LaI3 (lanthanum(III) iodide) (space group Cmcm, #63), (310)-oriented surface / ML-r2SCAN+rVV10 / ionization energy: 6.38 eV
Ba2AgO2Cl (space group R-3m, #166) / ML-r2SCAN+rVV10 / shear modulus: 11.8 GPa
MgAu(111) [Pm-3m]/CaMg2Sb2(0001) [P-3m1] contact, lattice match 3 / ML-r2SCAN+rVV10 with HSE06 band edges (remark: this method failed a lab check) / electron barrier: 0.80 eV
Ta(110) [Im-3m]/InPS4(100) [I-4] contact / ML-r2SCAN+rVV10 with HSE06 band edges (remark: this method failed a lab check) / electron barrier: 1.79 eV
NaLi5O3(111) slab (space group P4/nmm, #129), from the bulk band edges / ML-HSE06 / ionization energy: 4.43 eV
film of Sb(0001) on MoSi2(001) / ML-r2SCAN+rVV10 (remark: this method failed a lab check) / work of separation: 0.98 J/m²
Y2Hf2O7 (yttrium hafnate) (space group P21/c, #14), (10-1)-oriented surface / ML-r2SCAN / surface energy: 1.16 J/m2
YZrCu6 (space group Pmm2, #25) / ML-r2SCAN / bulk modulus: 118 GPa
TiIrPdGa(001) slab (space group I-4m2, #119) / an ML model of the study of adsorption in HSE06+D4 (starting from r2SCAN's structures) / adsorption energy of F by HSE06+D4: -1.20 eV
BeTe(001)–AuZn interface / ML-r2SCAN with HSE06 band edges (remark: this method failed a lab check) / electron barrier: 1.81 eV
TlYPo2 (space group R-3m) / ML-HSE06+D3 / energy of formation: -0.98 eV/atom
amorphous 71Nb2O5-29Al2O3 (mol%) / ML-r2SCAN+rVV10 (remark: a learned potential made the glass) / density: 4.04 g/cm³
YScO2Se (space group P3m1, #156) / ML-r2SCAN / mean electron mass: 0.84 m_e
MoSeO3 (space group P21/c, #14) / ML-r2SCAN+U / hole mass: 2.31 m_e
Rh(111) [Fm-3m]/Ba2PbO4(001) [I4/mmm] contact / ML-r2SCAN+rVV10 with HSE06 band edges (remark: this method failed a lab check) / electron barrier: -0.07 eV
Mg(0001) on TaN-ended TaN(10−11) (tungsten carbide structure) / ML-r2SCAN+rVV10 (remark: this method failed a lab check) / work of separation: 2.07 J/m²